Approximate values: calculated results with some random noise added.

We report the approximate DFT-HSE06 band offset shift (In₀.₂₅Ga₀.₇₅As − GaAs) for interfacial As-site N in the In₀.₂₅Ga₀.₇₅As/GaAs(001) heterostructure (1.56·10¹⁴ at./cm²) as about 0.06 eV.
Property: band offset shift (In₀.₅Ga₀.₅P − GaAs); system: substitutional Bi on the As or P site at the In₀.₅Ga₀.₅P/GaAs(001) heterointerface (1.56·10¹⁴ at./cm²); approximate DFT-r2SCAN value: 0.00 eV.
This section concerns tin substituted for germanium or silicon at the interface of Ge grown on Si(111) (0.65·10¹⁴ at./cm²), whose shift in the band lineup of Ge with respect to Si in approximate DFT-r2SCAN is about 0.01 eV.
At the approximate DFT-r2SCAN level, the change in the band-edge discontinuities (germanium minus Si₀.₂₅Ge₀.₇₅) for Pb_Ge or Pb_Si at the Ge/Si₀.₂₅Ge₀.₇₅(001) heterointerface (1.59·10¹⁴ at./cm²) (remark: the alloy is an ordered stand-in) is 0.00 eV.
Modelling Pb substituting for Ge or Si at the Si₀.₇₅Ge₀.₂₅/Si(110) heterointerface (0.6·10¹⁴ at./cm²) (remark: the alloy is an ordered stand-in) with approximate DFT-r2SCAN, one finds that the band line-up shift (Si₀.₇₅Ge₀.₂₅ minus Si) is about 0.0 eV.
For the band offset shift (Al₀.₂₅Ga₀.₇₅N − GaN) for Mn in place of Al or Ga at the interface of Al0.25Ga0.75N on GaN(0001) (2.85×10¹⁴ per cm²), the approximate DFT-r2SCAN value is 0.11 eV.
We consider interstitial O at the GaAs/Ge(110) interface (1.46·10¹⁴ at./cm²), for which the approximate DFT-r2SCAN band line-up shift (GaAs minus Ge) is about 0.0 eV.
Using approximate DFT-HSE06, we find that the shift in the band lineup of Ge with respect to Si for lead substituted for germanium or silicon at the interface of Ge grown on Si(111) (1.95·10¹⁴ at./cm²) is about -0.03 eV.
Approximate DFT-HSE06 predicts the band line-up shift (Si₀.₅Ge₀.₅ minus Si) for Sn substituting for Ge or Si at the Si₀.₅Ge₀.₅/Si(110) heterointerface (1.19·10¹⁴ at./cm²) (remark: the alloy is an ordered stand-in) to be about -0.04 eV.
